Surrogate-model predictions

Calculations on cubic VH2 (111)/trigonal Ta2C (0001) with surrogate r2SCAN+rVV10 yield a work of separation of 5.02 J/m². With surrogate r2SCAN+rVV10, we obtain for P4/mmm MnIr(101) on P2/c ScNbO4(010) (remark: this method failed a lab check: work of separation) a work of separation of 1.34 J/m². With surrogate r2SCAN+rVV10, we obtain for CuAu (101) deposited on LaInO3 (001) (orthorhombic perovskite type) (remark: this method failed a lab check: a work of adhesion's change between two substrates) a work of separation of 1.12 J/m². With surrogate r2SCAN+rVV10, we obtain for orthorhombic IrSi (010)/orthorhombic MoO3 (100) (remark: this method failed a lab check: work of separation) a work of separation of 1.47 J/m². Calculations on rhombohedral NaRhO2 (10-14)/orthorhombic Cs2P3 (001) with surrogate r2SCAN+rVV10 yield a work of separation of 0.28 J/m². Calculations on Fm-3m SrTe(100) on P-4m2 HgCdTe2(001) [zincblende (100)] with surrogate r2SCAN+rVV10 yield a work of separation of 0.51 J/m². Calculations on fcc Al (100)/tetragonal SnO2 (101) with surrogate r2SCAN+rVV10 (remark: this method failed a lab check: work of separation) yield a work of separation of 2.69 J/m². With surrogate r2SCAN+rVV10, we obtain for AlB2-type YSi2 (10-11)/tetragonal TmOI (001) (remark: this method failed a lab check: work of separation) a work of separation of 0.34 J/m². With surrogate r2SCAN+rVV10, we obtain for hcp Tl (10-11)/cubic BeSe (111)A (remark: this method failed a lab check: work of separation) a work of separation of 0.54 J/m². Calculations on 1T-PtTe2 (0001)/orthorhombic PtSi (011) with surrogate r2SCAN+rVV10 yield a work of separation of 1.01 J/m². Calculations on cubic BaF2 (110)/orthorhombic MoO3 (100) with surrogate r2SCAN+rVV10 yield a work of separation of 0.18 J/m². With surrogate r2SCAN+rVV10, we obtain for rhombohedral Sr3P2O8 (01-12)/cubic Y2O3 (110) a work of separation of 1.44 J/m². With surrogate r2SCAN+rVV10, we obtain for tetragonal TaO2 (110)/tetragonal Cu2ZnSiTe4 (110) (remark: this method failed a lab check: work of separation) a work of separation of 0.94 J/m². With surrogate r2SCAN+rVV10, we obtain for monoclinic NbTe2 (10-1)/rhombohedral BaSiF6 (10-10) (remark: this method failed a lab check: work of separation) a work of separation of 0.22 J/m². With surrogate r2SCAN+rVV10, we obtain for I41md NbAs(001) on Cmcm TiSi2(010) a work of separation of 5.56 J/m². Calculations on rhombohedral NdAlO3 (10-14)/cubic LiCl (100) with surrogate r2SCAN+rVV10 yield a work of separation of 0.6 J/m². Calculations on tetragonal PbF4 (001)/rhombohedral Ba2BiSbO6 (01-12) with surrogate r2SCAN+rVV10 yield a work of separation of 0.89 J/m². With surrogate r2SCAN+rVV10, we obtain for α-Pt2Si (100)/cubic ZnAl2O4 (100) (remark: this method failed a lab check: work of separation) a work of separation of 1.63 J/m². Calculations on fcc Pd (100)/cubic AlAs (100) with surrogate r2SCAN+rVV10 (remark: this method failed a lab check: work of separation) yield a work of separation of 3.6 J/m². Calculations on trigonal SrSb2O6 (11-20)/hexagonal GaN (10-10) with surrogate r2SCAN+rVV10 yield a work of separation of 2.18 J/m². With surrogate r2SCAN+rVV10, we obtain for P-62m TaN(10-10) on Pnma Ir2Si(001) a work of separation of 3.97 J/m². With surrogate r2SCAN+rVV10, we obtain for trigonal CaZn2P2 (10-11)/trigonal Ce2N2Se (01-11) a work of separation of 1.48 J/m². With surrogate r2SCAN+rVV10, we obtain for Cmcm SrSn(111) on P21/c SrNb2O6(010) (remark: this method failed a lab check: work of separation) a work of separation of 0.89 J/m². Calculations on trigonal MgO2H2 (0001)/trigonal MgAl2C2 (10-11) with surrogate r2SCAN+rVV10 yield a work of separation of 0.77 J/m². With surrogate r2SCAN+rVV10, we obtain for rhombohedral CuRhO2 (10-14)/tetragonal Bi2O2Se (112) a work of separation of 1.04 J/m². Calculations on orthorhombic Cu2CdGeS4 (010)/emplectite BiCuS2 (001) with surrogate r2SCAN+rVV10 yield a work of separation of 0.79 J/m². With surrogate r2SCAN+rVV10, we obtain for Cmc21 Al4CO4(010) on P63/mmc MoS2(0001) a work of separation of 0.24 J/m². With surrogate r2SCAN+rVV10, we obtain for tetragonal AuI (001)/cubic RuSi (100) a work of separation of 0.78 J/m². With surrogate r2SCAN+rVV10, we obtain for fcc Cu (111)/tetragonal K2PtCl4 (001) (remark: this method failed a lab check: work of separation) a work of separation of 0.22 J/m². Calculations on P-62m TaN(11-20) on Pnma TlF3(010) with surrogate r2SCAN+rVV10 (remark: this method failed a lab check: work of separation) yield a work of separation of 2.08 J/m². Calculations on Pnma NiSi(111) on Pmmn Ag3Sn(001) with surrogate r2SCAN+rVV10 yield a work of separation of 2.15 J/m². Calculations on emplectite BiCuS2 (001)/cubic CsH (100) with surrogate r2SCAN+rVV10 yield a work of separation of 0.39 J/m².